HfZrTi$_{4}$ intermetallic [P6/mmm, hexagonal] by ML-DFT-PBEsol → bulk modulus B$_{0}$ 113 GPa
O4 Si12 Th1 Y2 [R$\bar{3}$m, rhombohedral], Si–O exchange defect, charge: 0 by ML-DFT-r2SCAN → close anti-site pair energy 5.00 eV
Zn3BeSe4 [P-43m], N on Se's site by ML-r2SCAN with HSE06 band edges (remark: further charges may be stable) → acceptor level (0/−1) above E$_{v}$ 0.13 eV
In0.125Ga0.875As0.9375P0.0625/In0.6875Ga0.3125As0.3125P0.6875 on AlAs0.25Sb0.75(110) by ML-HSE06 + spin-orbit coupling (remark: this method failed a lab check) → conduction band offset ΔE$_{c}$ (positive if lower in In$_{0.125}$Ga$_{0.875}$As$_{0.9375}$P$_{0.0625}$) 0.20 eV
Pca2$_{1}$ ThO$_{2}$(100) covered by Pna2$_{1}$ CdP$_{2}$(010), lattice match 2 by ML-r2SCAN+rVV10 with HSE06 band edges → valence band offset ΔE$_{v}$ (positive if lower in ThO$_{2}$) 3.04 eV
a-Si-Al-Ti-O-N (cation ratio Si:Al:Ti = 73:22:5, N/(N+O) = 0.4) by an ML model of a learned potential → volumetric mass density 2.74 g/cm^3
Na2Ca3MgB2O8 [R-3m] by ML-DFT-r2SCAN → ΔE$_{f}$ -2.84 eV per atom
a-SiO$_{2}$/a-HfO$_{2}$ (oxide layer: 50% In + 50% V) by ML-DFT-r2SCAN (remark: a learned potential made the glass; this method failed a lab check; the HfO2 is largely crystalline) → threshold voltage shift -0.144 V
Fe2 In1 O7 Sr2 Y1 [P2$_{1}$, monoclinic] by ML-r2SCAN+U → CBM effective mass 0.51 m0
Au4 Cs1 Ga5 P1 Sr2 [Cm, monoclinic] by ML-DFT-HSE06 → estimated band gap 0.00 eV
amorphous Fe–Co–Mo–B alloy (46 at.% Fe, 27 at.% Co, 17 at.% Mo and 10 at.% B) by ML-DFT-r2SCAN (remark: a learned potential made the glass; the modulus is about 15% above a fully relaxed glass's) → Young's modulus (Y) 162 GPa
amorphous Na–C alloy (64 at.% Na and 36 at.% C, density 2.778 g/cm³) by ML-r2SCAN+rVV10 (remark: a learned potential made the glass) → Young's modulus (Y) 69 GPa